Task: estimate the ML-r2SCAN+rVV10 result for Aea2 Si2CN4(100) on Fm-3m NaF(100) (remark: this method failed a lab check).
Answer: W_sep 0.7 J m⁻²

Q: What does ML-r2SCAN+rVV10 give for the Fm3̄m HoTe(100)/Cmcm InPO₄(011) interface (remark: this method failed a lab check)?
A: The W_sep is 1.6 J m⁻².

Q: What does ML-r2SCAN+rVV10 give for the I4/m Nb₅Te₄(100)/Im3̄m V(100) interface, lattice match 3 (remark: this method failed a lab check)?
A: The W_sep is 1.8 J m⁻².

Q: What does ML-r2SCAN+rVV10 give for the P6₃/mmc Os(0001)/Pm3̄m ScRh₃(110) interface (remark: this method failed a lab check)?
A: The W_sep is 5.2 J m⁻².